Estimated by a model fitted to DFT

Formula	Method	Remark	Interface separation energy [J m⁻²]
SrP(10-10) covered by YP(100)	ML-estimated r2SCAN+rVV10	this method failed a lab check: work of separation	1.04
Ti3InN(100) covered by Hf3Te2(001)	ML-estimated r2SCAN+rVV10	-	1.14